Within ML-r2SCAN+rVV10, non-crystalline Hf–Zr–La–O–N (23.3 at.% Hf, 9.2 at.% Zr, 4.4 at.% La, 46.1 at.% O and 17 at.% N) (remark: a learned potential made the glass) is found to have a per-atom formation energy of -3.2 eV atom⁻¹.
Within ML-r2SCAN+rVV10, amorphous Hf76B18Al6 oxide (remark: a learned potential made the glass) is found to have a per-atom formation energy of -3.5 eV atom⁻¹.